Approximate values from a learned model (not first-principles results).

Within ML-DFT-r2SCAN, Cd in Al at 700 K is found to have a GB segregation free energy of -0.37 eV.
Within ML-DFT-r2SCAN, In dissolved in Pd at 400 K is found to have a GB segregation free energy of -0.13 eV.
Br in Al at 850 K was studied in ML-DFT-r2SCAN, where its GB segregation free energy equals -1.60 eV.
Within ML-DFT-r2SCAN, H dissolved in Ti at 450 K is found to have a GB segregation free energy of 0.00 eV.